Machine-learning estimates for known or invented materials

We ran ML-r2SCAN+rVV10 with HSE06 band edges on P42/nmc HfO2(101) on Fdd2 Ba3P4(010) and found that its VBM of the film relative to the substrate is -3.99 eV.
When F-43m GaN(100) on P63/mmc Li3As(0001) is calculated with ML-r2SCAN+rVV10 with HSE06 band edges, the VBM of the film relative to the substrate is -1.18 eV.
When a tetragonal SnF₄(001)/monoclinic Nb₂O₅(100) stack is calculated with ML-r2SCAN+rVV10 with HSE06 band edges, the VBM of the film relative to the substrate is -3.15 eV.
When a rock-salt TmN(100)/rhombohedral RbLuO₂(0001) stack is calculated with ML-r2SCAN+rVV10 with HSE06 band edges (remark: 4f levels left out), the VBM of the film relative to the substrate is -0.65 eV.
We ran ML-r2SCAN+rVV10 with HSE06 band edges on Amm2 BaTiO3(100) on R-3c LaAlO3(01-12) and found that its VBM of the film relative to the substrate is -0.67 eV.
We ran ML-r2SCAN+rVV10 with HSE06 band edges on Pna21 ZnCl2(010) on Fd-3m Si(111) and found that its VBM of the film relative to the substrate is -3.40 eV.
We ran ML-r2SCAN+rVV10 with HSE06 band edges on P-62m CaP(10-10) on Pnma YScO3(001), fit 2 and found that its VBM of the film relative to the substrate is 3.14 eV.
When a tetragonal LaCuOS(101)/hexagonal MoSe₂(0001) stack is calculated with ML-r2SCAN+rVV10 with HSE06 band edges, the VBM of the film relative to the substrate is 0.52 eV.
We ran ML-r2SCAN+rVV10 with HSE06 band edges on C2/m HgCdO2(100) on I4/mmm Ba2ZrO4(001) and found that its VBM of the film relative to the substrate is -0.54 eV.
When Cmce P(010) on P42/nmc ZrO2(101) is calculated with ML-r2SCAN+rVV10 with HSE06 band edges, the VBM of the film relative to the substrate is 3.59 eV.
When a trigonal SrMg₂As₂(101̄1)/cubic AlAs(110) stack is calculated with ML-r2SCAN+rVV10 with HSE06 band edges, the VBM of the film relative to the substrate is 0.49 eV.
We ran ML-r2SCAN+rVV10 with HSE06 band edges on a columbite MgNb₂O₆(100)/orthorhombic Ta₃N₅(001) stack, coincidence cell 3 and found that its VBM of the film relative to the substrate is -2.87 eV.